Rough figures, taken from calculations and perturbed at random

1. silicon, Bi_Si-P_Si pair: approximate HSE06 energy of the +1/0 transition below the conduction band bottom 0.53 eV
2. baddeleyite (ZrO2), C occupying one O site as a nearest neighbour of the N-on-O substitution: approximate HSE06 (remark: a level of C_O–N_O may be missing) transition level below conduction band (+1/-3) 1.57 eV
3. 3C-SiC (F-43m), vanadium (V, which isn't a vacancy) on Si's site: approximate HSE06 (+1/0) thermodynamic transition level below the conduction band edge 1.45 eV